Estimates, from a fitted model

# ML-estimated formation energy [eV/atom]; ML-estimated melting point T_m [kelvin]; ML-estimated thermal conductivity [W/(m K)]; ML-estimated Debye characteristic temperature [K]; ML-estimated shear modulus [GPa]
K2NiCl6: -1.4, 665, 1.13, 193, 7.8
Ta17In12: -0.06, 1852, 15.8, 265, 71
Co5.82W7.18: -0.03, 1988, 12.7, 375, 122
KNaH4F6: -2.2, 424, 1.55, 305, 9.7
MoS3: -0.64, 1001, 7.9, 277, 23.0
Sc4CO4: -3.1, 2338, 6.1, 681, 86
In4Sb3: -0.10, 623, 10.7, 181, 20.2
YbZn6P6ClO22: -2.5, 1336, 2.52, 438, 37.0